compound, symmetry, system, functional, remark, result
tetragonal Li2EuPS4, "I-42m, #121", "(101) surface, from the bulk band edges", ML-HSE, -, ionization potential 4.4 eV
β-Al0.75In0.5Ga0.75O3/β-AlGaO3 on β-Ga2O3(−201), -, -, an ML model of a dielectric-dependent hybrid + spin-orbit coupling, this method failed a lab check, electron barrier from the first layer into the second 0.6 eV
Ge/Ga0.8125In0.1875P on a (001) Si substrate, -, -, ML-HSE06 + spin-orbit coupling, this method failed a lab check, hole barrier from the first layer into the second 1.1 eV
Pt(001)/MoB(110), -, -, ML-r2SCAN+rVV10, this method failed a lab check, work of separation 4.5 J/m²
InAs(110) [F-43m]/GeSb2Te4(0001) [R-3m] heterojunction, -, -, ML-r2SCAN+rVV10 with HSE06 band edges, -, valence offset (film less substrate) -0.2 eV
largely disordered AuMo on amorphous Al2O3 with 2 O/nm² between them, -, -, ML-r²SCAN, a learned potential made the glass; this method failed a lab check, effective work function 4.9 eV
orthorhombic RbKAgF6, "P2_12_12_1, #19", -, ML-r²SCAN, -, electron effective mass 18 m_e
Ge0.65625Si0.34375/Si on a (001) GaAs0.25P0.75 substrate, -, -, ML-HSE06 + spin-orbit coupling, this method failed a lab check, hole barrier from the first layer into the second 0.6 eV